Source of all values: a machine-learned model estimating the named method's output, not calculations or measurements. Some random noise has been added.

For the vacancy-dopant cluster Mg2V in diamond-cubic Ge (Fd-3m), the vacancy-dopant cluster binding energy (amount by which the neutral cluster lies below all its isolated neutral parts) at the ML-predicted HSE level of theory is 3.3 eV.
Checked the ML-predicted HSE interstitial detachment energy (cost of moving the added interstitial far from the cluster, all species neutral) for the Ti_i defect bound to a vacant site bordered by one Bi in substitutional positions in Si and got about 2.86 eV.
Using ML-predicted HSE, we find that the binding energy E_b for neutral pair from neutral constituents (isolated defects minus complex) for an O–Cl defect pair (O_Si–Cl_i) in diamond cubic Si is 3.03 eV.
As for the S_i defect trapped by the vacancy-dopant cluster Ga4V in diamond-cubic Ge (Fd3̄m) (remark: all defects neutral), the interstitial-to-cluster binding energy with ML-predicted HSE comes out at 5.9 eV.
Property: association energy (positive = bound) for neutral pair from neutral constituents; system: C on Si's site next to Mo on Si's site in diamond cubic Si (Fd-3m); ML-predicted HSE value: 0.6 eV.
The value we adopt for the ML-predicted HSE trap binding energy (last interstitial only, all species neutral, positive if trapped) of the scandium interstitial added to a single GeV defect in diamond cubic Si is 3.3 eV.
ML-predicted HSE puts the total neutral-cluster binding energy for the vacancy-dopant cluster MgP2V in Si at 6.0 eV.
ML-predicted HSE | diamond-cubic germanium containing a single fluorine interstitial attached to a dopant-vacancy complex of composition Al3V | attachment energy (one extra neutral interstitial joining a neutral cluster, positive if bound) | 3.0 eV
Here the binding energy (positive if bound) for neutral defects for the O-Mg pair (O_Ge–Mg_Si) in zinc-blende Si0.5Ge0.5 (long-range-ordered alloy) is given by ML-predicted HSE as 2.7 eV.
